Surrogate-model predictions

We ran surrogate r2SCAN+rVV10 on P63/mmc Pm(0001) on R-3m Ti8C5(01-12) and found that its W_sep is 2.58 J m⁻².
We ran surrogate r2SCAN+rVV10 on Pnnm OsP2(101) on P4mm BaTiO3(100) and found that its W_sep is 1.66 J m⁻².
We ran surrogate r2SCAN+rVV10 on tetragonal ZnSb2O6(100) deposited on orthorhombic AlTaO4(010) and found that its W_sep is 1.2 J m⁻².
We ran surrogate r2SCAN+rVV10 on cubic ZrRu(100) deposited on cubic CoSi(100) and found that its W_sep is 4 J m⁻².
When cubic Au(111) deposited on tetragonal Nb3Si2(100) is calculated with surrogate r2SCAN+rVV10, the W_sep is 3.24 J m⁻².
We ran surrogate r2SCAN+rVV10 on P63/mmc V2AlC(0001) on P4/mmm CuAu(001) and found that its W_sep is 4.09 J m⁻².
When tetragonal VNi3(001) deposited on rhombohedral RbSmS2(11-20) is calculated with surrogate r2SCAN+rVV10 (remark: this method failed a lab check: work of separation), the W_sep is 1.9 J m⁻².
We ran surrogate r2SCAN+rVV10 on hexagonal CdSe(10-10) deposited on trigonal CaMg2N2(10-11) and found that its W_sep is 0.64 J m⁻².
When rhombohedral Ni3Se2(10-11) deposited on tetragonal CuAu(001) is calculated with surrogate r2SCAN+rVV10, the W_sep is 2.21 J m⁻².
We ran surrogate r2SCAN+rVV10 on rhombohedral Ba3Nb2O8(0001) deposited on orthorhombic TcP3(100) and found that its W_sep is 0.4 J m⁻².
When cubic NbN(100) deposited on tetragonal PbClF(001) is calculated with surrogate r2SCAN+rVV10 (remark: this method failed a lab check: work of separation), the W_sep is 0.57 J m⁻².
We ran surrogate r2SCAN+rVV10 on hexagonal BaAg5(11-21) deposited on cubic Xe(111) (remark: this method failed a lab check: work of separation) and found that its W_sep is 0.21 J m⁻².